Estimated by a model fitted to DFT

1. 4H-SiC, N on C's site next to interstitial Cl: ML-predicted HSE06 (remark: shallow levels aren't counted) transition level above valence band (+2/0) 1.69 eV